# A fitted model's guesses for known or invented materials (not simulated directly)

Calculations on the Mn–Sn antisite pair in Rh₂MnSn [Fm3̄m] (charge: 0) with ML-r²SCAN yield a defect formation energy E_form of a closely spaced antisite pair of 1.2 eV. With ML-r²SCAN+rVV10, we obtain for a-Al₀.₆₅Si₀.₃₅O₁.₁₉₈N₀.₃₁₈ (remark: a learned potential made the glass) an E-modulus of 150 GPa. With ML-r²SCAN+rVV10, we obtain for C12H14N4O5 [P-1] a modulus of rigidity (G) of 7 GPa. Calculations on cubic ZnAl₂O₄ (110) with an orthorhombic CaZrO₃ (010) overlayer with ML-r²SCAN+rVV10 (remark: this method failed a lab check) yield an interface separation energy of 2.0 J/m2. With ML-HSE06 with spin–orbit coupling, we obtain for the AlP₀.₀₆₂₅As₀.₉₃₇₅/Ge₀.₀₆₂₅Si₀.₉₃₇₅ heterojunction on Ge(110) (remark: this method failed a lab check) a band offset CBM(Si₀.₉₃₇₅Ge₀.₀₆₂₅) − CBM(AlAs₀.₉₃₇₅P₀.₀₆₂₅) of -0.4 eV. With ML-r²SCAN+rVV10 with HSE06 band edges, we obtain for I-42d CuAlSe2(101) on P42/mnm SnO2(110), fit 2 a band offset VBM(CuAlSe₂) − VBM(SnO₂) of 2.8 eV. Calculations on VS₅ (102̄) [P2₁/m] with ML-r²SCAN+rVV10 yield a surface energy γ of 0.2 J/m2. Calculations on HfGa₂/ZnO (0001) with ML-r²SCAN with HSE06 band edges (remark: this method failed a lab check) yield a barrier height Φ_Bn of -1.0 eV. With ML-r²SCAN with HSE06 band edges, we obtain for ScRh/H-terminated diamond (111) (remark: this method failed a lab check) a barrier height Φ_Bn of 4.2 eV. Calculations on MgCdZn2Se4 [I-42m] with ML-HSE06+D3 yield an estimated bandgap of 2.5 eV. With ML-HSE06 with spin–orbit coupling, we obtain for the Al₀.₉₃₇₅In₀.₀₆₂₅Sb/Al₀.₃₁₂₅In₀.₆₈₇₅As heterojunction on In₀.₃₇₅Al₀.₆₂₅As(001) (remark: this method failed a lab check) a band offset VBM(In₀.₀₆₂₅Al₀.₉₃₇₅Sb) − VBM(In₀.₆₈₇₅Al₀.₃₁₂₅As) of 0.7 eV. Calculations on amorphous 56ZnO-29.7SnO₂-14.3Ga₂O₃ (mol%) with ML-r²SCAN+rVV10 (remark: a learned potential made the glass) yield a formation energy relative to the pure elements of -1.7 eV per atom. Calculations on Li₇N₂I [R3m] with ML-r²SCAN yield an effective hole mass of 5 m_0. Calculations on Sr₂SeS [R3m] with ML-r²SCAN (remark: without LO-TO splitting) yield a top zone-centre optical mode of 217 cm⁻¹. Calculations on the Pd–P antisite pair in Zn₃Cu₅P₃Pd₉ [Pnma] (charge: 0) with ML-r²SCAN yield a defect formation energy E_form of a closely spaced antisite pair of 1.5 eV. With ML-r²SCAN, we obtain for Pt₃Y on an a-HfO₂ substrate (remark: a learned potential made the glass) an unrelaxed work of separation of 2.5 J/m2.